Surrogate-model predictions

We ran ML-predicted r2SCAN+rVV10 on Im-3m Ta(110) on Ia-3 La2O3(110) (remark: this method failed a lab check: work of separation) and found that its work of separation per unit area is 1.38 J m-2.
When CoSn(10-10) grown on RbNdSe2(10-11) is calculated with ML-predicted r2SCAN+rVV10 (remark: this method failed a lab check: work of separation), the work of separation per unit area is 0.78 J m-2.
When ScAlN2(110) [wurtzite (10-10)] grown on BAs(110) is calculated with ML-predicted r2SCAN+rVV10, the work of separation per unit area is 2.51 J m-2.
When Pt3Ge(101) grown on TiAl(001) is calculated with ML-predicted r2SCAN+rVV10, the work of separation per unit area is 5.16 J m-2.
When SiO2(101) [P4_12_12] grown on K3P(0001) is calculated with ML-predicted r2SCAN+rVV10, the work of separation per unit area is 2.02 J m-2.
When Ti(0001) grown on cubic ZnS(111)A is calculated with ML-predicted r2SCAN+rVV10 (remark: this method failed a lab check: work of separation), the work of separation per unit area is 2.1 J m-2.
We ran ML-predicted r2SCAN+rVV10 on Pm-3m MgAu(110) on R-3 ScCl3(0001) (remark: this method failed a lab check: work of separation) and found that its work of separation per unit area is 0.27 J m-2.
We ran ML-predicted r2SCAN+rVV10 on MoP(10-11) grown on MgBr2(0001) (remark: this method failed a lab check: work of separation) and found that its work of separation per unit area is 0.4 J m-2.
When Ni2B(110) grown on Cu2CdSiTe4(110) is calculated with ML-predicted r2SCAN+rVV10 (remark: this method failed a lab check: work of separation), the work of separation per unit area is 2.21 J m-2.
When LaZn(110) grown on monoclinic HfZrO4(001) [ferroelectric hafnia (100)] is calculated with ML-predicted r2SCAN+rVV10 (remark: this method failed a lab check: work of separation), the work of separation per unit area is 1.68 J m-2.
When Co(0001) on a V-terminated VB2(0001) (aluminium diboride type) substrate is calculated with ML-predicted r2SCAN+rVV10 (remark: this method has passed no lab check, and failed one on pairs that react), the interface separation energy is 5.35 J m-2.
We ran ML-predicted r2SCAN+rVV10 on TaN(10-10) [P-62m] grown on Nb3B2(100) and found that its work of separation per unit area is 4.89 J m-2.
When Fe(110) grown on YPt3(111) is calculated with ML-predicted r2SCAN+rVV10, the work of separation per unit area is 3.74 J m-2.
We ran ML-predicted r2SCAN+rVV10 on BaTe2(101) grown on AlP(100) and found that its work of separation per unit area is 0.92 J m-2.
We ran ML-predicted r2SCAN+rVV10 on PtAl(111) grown on Th(111) and found that its work of separation per unit area is 3.93 J m-2.
We ran ML-predicted r2SCAN+rVV10 on bcc W(100) grown on Cu2CdSnS4(103) (remark: this method failed a lab check: work of separation) and found that its work of separation per unit area is 3.29 J m-2.
We ran ML-predicted r2SCAN+rVV10 on MgAu(100) grown on K2SO4(001) (remark: this method failed a lab check: work of separation) and found that its work of separation per unit area is 0.26 J m-2.
We ran ML-predicted r2SCAN+rVV10 on CaAg(001) grown on LaInO3(110) (remark: this method failed a lab check: work of separation) and found that its work of separation per unit area is 1.83 J m-2.
We ran ML-predicted r2SCAN+rVV10 on GdGaO3(100) grown on rhombohedral LaAlO3(10-14) and found that its work of separation per unit area is 3.29 J m-2.
We ran ML-predicted r2SCAN+rVV10 on TaNi2(001) grown on WN(0001) and found that its work of separation per unit area is 5.73 J m-2.
We ran ML-predicted r2SCAN+rVV10 on YRh2(111) grown on Ac(111) and found that its work of separation per unit area is 2.69 J m-2.
When YB12(110) grown on Pd3S(001) is calculated with ML-predicted r2SCAN+rVV10, the work of separation per unit area is 3.18 J m-2.
We ran ML-predicted r2SCAN+rVV10 on 1T'-MoTe2(001) grown on Cu2GeTe3(121) and found that its work of separation per unit area is 0.24 J m-2.
We ran ML-predicted r2SCAN+rVV10 on Lu(0001) grown on Pt2Ge3(100) and found that its work of separation per unit area is 3.88 J m-2.
When Ba(110) on a HfGeO4(112) (scheelite type) substrate is calculated with ML-predicted r2SCAN+rVV10 (remark: this method failed a lab check: a work of adhesion's change between two substrates), the interface separation energy is 2.39 J m-2.
When F-43m InAs(110) on R-3m CuInO2(01-12) is calculated with ML-predicted r2SCAN+rVV10, the work of separation per unit area is 1.05 J m-2.
When TiN(001) on a CaWO4(112) (scheelite type) substrate is calculated with ML-predicted r2SCAN+rVV10 (remark: this method failed a lab check: a work of adhesion's change between two substrates), the interface separation energy is 0.75 J m-2.
We ran ML-predicted r2SCAN+rVV10 on Pm-3m ScRh3(111) on P-3m1 HfSe2(0001) (remark: this method failed a lab check: work of separation) and found that its work of separation per unit area is 1.46 J m-2.
We ran ML-predicted r2SCAN+rVV10 on MgAu(111) grown on Ni(100) and found that its work of separation per unit area is 2.98 J m-2.
We ran ML-predicted r2SCAN+rVV10 on ZrN(100) grown on BeAl2O4(010) (remark: this method failed a lab check: work of separation) and found that its work of separation per unit area is 1.58 J m-2.
We ran ML-predicted r2SCAN+rVV10 on P42/mnm Ti2N(110) on Cmcm Pd3Te2(010) and found that its work of separation per unit area is 3.6 J m-2.
We ran ML-predicted r2SCAN+rVV10 on Zr5Si3(10-10) grown on LaRh2(110) and found that its work of separation per unit area is 4.63 J m-2.